Predictions of a model fitted to DFT for real and hypothetical materials (not calculations)

La2Ni12P7 in P-6 by ML-r2SCAN meta-GGA -> ρ(300 K) 124 μΩ cm
CaRhIn4 in Cmcm by ML-r2SCAN meta-GGA -> ρ(300 K) 19 μΩ cm
NdAl2Ga2IrPt3 in P3m1 by ML-PBEsol + spin-orbit coupling -> ρ(300 K) 20 μΩ cm
BaZn2CdFePt2 in C2/m by ML-r2SCAN meta-GGA -> ρ(300 K) 45 μΩ cm